Machine-learning estimates (not calculations).

When Mg2 Pd2 Pt3 Rh6 in #111 is calculated with ML-r2SCAN, the plasma frequency is 4.45 eV. When Hf4AlIr2Ru in R-3m is calculated with ML-r2SCAN, the plasma frequency is 3.38 eV. When Cu3 Sb6 Y8 Zr16 in #38 is calculated with ML-r2SCAN, the plasma frequency is 1.92 eV. We ran ML-r2SCAN on Al3 As2 Si1 Ti3 in #123 and found that its plasma frequency is 3.43 eV. When Cu3 Ir4 Mg2 Nb4 Zn1 in #64 is calculated with ML-r2SCAN, the plasma frequency is 2.94 eV. We ran ML-r2SCAN on Al2 Mo1 W5 in #2 and found that its plasma frequency is 3.77 eV. When Ga2 La1 Pd1 Sc1 in #44 is calculated with ML-r2SCAN, the plasma frequency is 3.22 eV. We ran ML-r2SCAN on HfZr13Ti2Zn3Ag in P3m1 and found that its plasma frequency is 2.17 eV. When As6 Ge3 Sc18 Se10 Ti3 in #9 is calculated with ML-r2SCAN, the plasma frequency is 2.05 eV. When Mg3Pd4Bi in Im-3m is calculated with ML-r2SCAN, the plasma frequency is 5.56 eV. When Sr2In8Ag9Rh4 in Pmm2 is calculated with ML-r2SCAN, the plasma frequency is 3.79 eV. We ran ML-r2SCAN on ZrMoFe in Amm2 and found that its plasma frequency is 2.21 eV.